Mg₂P₂Se₆ (R3̄, rhombohedral), antimony incorporated on the selenium sublattice (SbSe) / ML-HSE06 hybrid DFT (remark: further charges may be stable) / transition level above valence band (+1/0): 0.81 eV
fcc Au, dilute Cu impurity / ML-r2SCAN meta-GGA / heat of solution from its element: 0.02 eV
melt-quenched amorphous Cu–Zr–Fe–P (33 at.% Cu, 20 at.% Zr, 19 at.% Fe and 28 at.% P) / ML-r2SCAN meta-GGA (remark: a learned potential made the glass; the modulus is about 15% above a fully relaxed glass's) / Young's modulus: 120 GPa
amorphous As16S84 / ML-r2SCAN+D3 (remark: a learned potential made the glass) / formation energy: 0.02 eV/atom
Pt (Fm3̄m, cubic), dilute Si impurity / ML-r2SCAN meta-GGA / heat of solution from its element: -1.40 eV
Al₀.₂₅Ga₀.₇₅As/Si₀.₉₃₇₅Sn₀.₀₆₂₅ heterostructure, coherently strained to (110)-oriented In₀.₂₃₂Ga₀.₇₆₈As / ML-HSE06 with spin–orbit coupling (remark: this method failed a lab check) / hole barrier from the first layer into the second: -0.18 eV
Co₃Zn₂ (P4₁2₁2, tetragonal) / ML-r2SCAN meta-GGA / plasma frequency: 4.64 eV
NaTiSe₂ (R3̄m, rhombohedral) / ML-r2SCAN meta-GGA / resistivity at 300 K: 99 μΩ cm